Machine-learning estimates, not calculations

Calculations on Ti₃Al(10-10) on hexagonal BN(0001) with ML-predicted r²SCAN+rVV10 (remark: this method failed a lab check: work of separation) yield a work per unit area to separate the interface into two free surfaces of 0.67 J m⁻².
Calculations on HoRh(111) on NaHoS₂(0001) with ML-predicted r²SCAN+rVV10 (remark: this method failed a lab check: work of separation) yield a work per unit area to separate the interface into two free surfaces of 1.35 J m⁻².
With ML-predicted r²SCAN+rVV10, we obtain for Fd-3m YIr2(111) on Fm-3m YPo(100) a work per unit area to separate the interface into two free surfaces of 1.69 J m⁻².
Calculations on PdCu₃(111) on MgPd(111) with ML-predicted r²SCAN+rVV10 yield a work per unit area to separate the interface into two free surfaces of 2.9 J m⁻².
Calculations on Fm-3m NaI(110) on P42/mnm MgF2(110) with ML-predicted r²SCAN+rVV10 yield a work per unit area to separate the interface into two free surfaces of 0.73 J m⁻².
Calculations on YZn(100) on Ti₂GaC(0001) with ML-predicted r²SCAN+rVV10 yield a work per unit area to separate the interface into two free surfaces of 3.54 J m⁻².
Calculations on a Rh(111)/MgO(001) stack with ML-predicted r²SCAN+rVV10 (remark: this method failed a lab check: a work of adhesion's change between two substrates) yield a reversible work per unit area to separate the interface into two free surfaces of 1.07 J m⁻².
With ML-predicted r²SCAN+rVV10, we obtain for Al(100) on ZrOS(100) (remark: this method failed a lab check: work of separation) a work per unit area to separate the interface into two free surfaces of 1.72 J m⁻².
Calculations on Pnma FeB(210) on Pnma SrHfO3(010) with ML-predicted r²SCAN+rVV10 (remark: this method failed a lab check: work of separation) yield a work per unit area to separate the interface into two free surfaces of 1.33 J m⁻².
With ML-predicted r²SCAN+rVV10, we obtain for BaMg₂Sb₂(0001) on SnWO₄(010) a work per unit area to separate the interface into two free surfaces of 0.46 J m⁻².
With ML-predicted r²SCAN+rVV10, we obtain for Pd₃Te₂(110) on Ag₂BaSnS₄(010) (remark: this method failed a lab check: work of separation) a work per unit area to separate the interface into two free surfaces of 0.86 J m⁻².
Calculations on Pm-3m YbHg(110) on R-3m RbErS2(0001) with ML-predicted r²SCAN+rVV10 (remark: this method failed a lab check: work of separation) yield a work per unit area to separate the interface into two free surfaces of 0.35 J m⁻².
Calculations on Pnma LaLuO3(100) on Pm-3m CsPbCl3(110) with ML-predicted r²SCAN+rVV10 yield a work per unit area to separate the interface into two free surfaces of 0.79 J m⁻².
Calculations on P-3m1 HfS2(0001) on Pnma BaCO3(001) with ML-predicted r²SCAN+rVV10 yield a work per unit area to separate the interface into two free surfaces of 0.29 J m⁻².
With ML-predicted r²SCAN+rVV10, we obtain for Hf(10-10) on SrSb₂O₆(10-11) (remark: this method failed a lab check: work of separation) a work per unit area to separate the interface into two free surfaces of 4.22 J m⁻².
With ML-predicted r²SCAN+rVV10, we obtain for V₃Ge(111) on CuAu₃(111) a work per unit area to separate the interface into two free surfaces of 3.37 J m⁻².